ML estimates for known or invented materials (not first-principles results):

compound, symmetry, theory, remark, result
Hf8Zr4AgSn3Ir2, P4/mcc, ML-r2SCAN, -, estimated energy band gap 0.00 eV
"tungsten-iron-antimony-sulfur glass (33 at.% W, 8 at.% Fe, 7 at.% Sb and 52 at.% S)", -, ML-r2SCAN with HSE06's shift, a learned potential made the glass; this method failed a lab check, estimated Tauc band gap 2.10 eV